Surrogate-model predictions

Within surrogate HSE06 hybrid DFT, Na on Ga's site next to interstitial Na in wurtzite GaN [P63mc] is found to have a binding energy (positive if they attract) (between neutral defects) of 3.58 eV.

Si_Ga–Ti_Zn in InGaZnO4 [P2/m, #10] (chemically ordered alloy) was studied in ML-HSE06 hybrid DFT, where its binding energy (positive if they attract) (between neutral defects) equals -0.48 eV.

La on Zr's site next to interstitial Cr in monoclinic ZrO2 [P21/c] was studied in ML-predicted HSE06 hybrid DFT, where its binding energy (positive if they attract) (between neutral defects) equals 3.72 eV.

Within ML-HSE06 hybrid DFT, Ag_Hf–Si_Hf in HfZrO4 [Pc, #7] (chemically ordered alloy) (remark: shallow levels aren't counted) is found to have a transition level above valence band (+1/0) of 0.63 eV.

Within ML-predicted HSE06 hybrid DFT, Li_Al–Li_i in α-Al2O3 is found to have a binding energy (positive if they attract) (Fermi level at the conduction band's bottom) of 0.7 eV.

C_B–Nb_B in hexagonal BN was studied in ML-estimated HSE06 hybrid DFT (remark: shallow levels aren't counted), where its transition level above valence band (+2/+1) equals 1.69 eV.

Within ML-estimated HSE06 hybrid DFT, Ag_Si–Zr_Si in sinoite (Si2N2O) is found to have a binding energy (positive if they attract) (Ag_Si(-2) + Zr_Si(0) → Ag_Si–Zr_Si(-2)) of 0.4 eV.

Al_Ge–Na_i in rutile GeO2 [P42/mnm, #136] was studied in surrogate HSE06 hybrid DFT, where its binding energy (positive if they attract) (Fermi level at the conduction band's bottom) equals 0.53 eV.

Li on In's site next to Si on In's site in bixbyite In2O3 [Ia-3] was studied in ML-estimated HSE06 hybrid DFT (remark: shallow levels aren't counted), where its transition level above valence band (0/-1) equals 1.19 eV.

Within estimated HSE06 hybrid DFT, As_Hf–Sn_Hf in monoclinic HfO2 [P21/c, #14] (remark: shallow levels aren't counted) is found to have a transition level above valence band (+1/-1) of 3.28 eV.

Ga-vacancy-assisted migration of Ga-site La in β-Ga2O3 (3- charge state) was studied in surrogate r2SCAN meta-GGA, where its migration barrier equals 2.36 eV.

Within ML-estimated HSE06 hybrid DFT, In_Ti–Se_O in anatase TiO2 [I41/amd, #141] (remark: shallow levels aren't counted) is found to have a transition level above valence band (+3/+1) of 1.7 eV.

Within estimated HSE06 hybrid DFT, Ta hopping between interstitial positions in zinc-blende ZnS (3+ charge state) is found to have a migration barrier of 1.28 eV.

Within ML-estimated HSE06 hybrid DFT, As_Si–F_Si in 4H-SiC (remark: shallow levels aren't counted) is found to have a transition level above valence band (-1/-2) of 2.78 eV.

Ga_P–N_P in InP was studied in estimated HSE06 hybrid DFT, where its binding energy (positive if they attract) (Ga_P(+2) + N_P(0) → Ga_P–N_P(+2)) equals 0.46 eV.

F_O–V_O in MgO was studied in ML-HSE06 hybrid DFT (remark: shallow levels aren't counted), where its transition level above valence band (+3/+2) equals 2.22 eV.

Within ML-predicted HSE06 hybrid DFT, La_Si–S_N in beta-Si3N4 [P63/m, #176] (remark: shallow levels aren't counted) is found to have a transition level below conduction band (+1/0) of 4.91 eV.

Within ML-predicted HSE06 hybrid DFT, Pd_Si–O_i in Si is found to have a binding energy (positive if they attract) (between neutral defects) of 0.57 eV.

Within ML-HSE06 hybrid DFT, Sb migration by the interstitial mechanism in GaP [F-43m] (zinc-blende, charge +1) is found to have a migration barrier of 0.94 eV.

Within estimated r2SCAN meta-GGA, Be-vacancy-assisted migration of Be-site Ta in wurtzite BeO (1+ charge state) is found to have a migration barrier of 2.74 eV.

Rh-vacancy-assisted migration of Rh-site In in Rh was studied in surrogate r2SCAN meta-GGA, where its migration barrier equals 1.98 eV.

Be_Hf–Ge_Hf in zircon-type HfSiO4 was studied in ML-HSE06 hybrid DFT, where its binding energy (positive if they attract) (Be_Hf(0) + Ge_Hf(0) → Be_Hf–Ge_Hf(0)) equals 0.55 eV.

Br hopping between interstitial positions in fluorite-type CaF2 (1- charge state) was studied in ML-predicted HSE06 hybrid DFT, where its migration barrier equals 0.89 eV.

Ga on Y's site next to interstitial N in cubic Y2O3 [Ia-3] was studied in ML-HSE06 hybrid DFT, where its binding energy (positive if they attract) (Ga_Y(0) + N_i(+2) → Ga_Y–N_i(+2)) equals 1.2 eV.

P on La's site next to Si on Al's site in rhombohedral LaAlO3 [R-3c] was studied in ML-HSE06 hybrid DFT, where its binding energy (positive if they attract) (P_La(+2) + Si_Al(+1) → P_La–Si_Al(+3)) equals 0.12 eV.

Nb migration by the vacancy mechanism in GaSb [F-43m] (zinc-blende, on Ga's site, paired with a vacancy of Ga, charge -1) was studied in estimated r2SCAN meta-GGA, where its migration barrier equals 1.84 eV.

C on Sc's site next to a vacancy of Sc in cubic Sc2O3 [Ia-3] was studied in ML-estimated HSE06 hybrid DFT, where its binding energy (positive if they attract) (C_Sc(+1) + v_Sc(-3) → C_Sc–v_Sc(-2)) equals 1.75 eV.

Co migration by the vacancy mechanism in C [Fd-3m] (diamond-cubic, on C's site, paired with a vacancy of C, charge -1) was studied in ML-r2SCAN meta-GGA, where its migration barrier equals 7.1 eV.

Ti hopping between interstitial positions in tetragonal SnO (4+ charge state) was studied in ML-estimated r2SCAN meta-GGA, where its migration barrier equals 1.15 eV.

V_Ge–C_i in zinc-blende SiGe [F-43m, #216] (chemically ordered alloy) was studied in ML-estimated HSE06 hybrid DFT (remark: shallow levels aren't counted), where its transition level above valence band (-1/-2) equals 0.85 eV.

As_Ge–Co_i in Ge was studied in ML-predicted HSE06 hybrid DFT, where its binding energy (positive if they attract) (between neutral defects) equals -0.08 eV.

Within estimated HSE06 hybrid DFT, Al on Si's site next to S on O's site in ZrSiO4 [I41/amd] (remark: shallow levels aren't counted) is found to have a transition level above valence band (+3/+1) of 1.39 eV.